Ca$_{3}$V$_{2}$As$_{4}$ (C2/c) | ML-r²SCAN+rVV10 | stiffness coefficient c$_{44}$ 35.7 GPa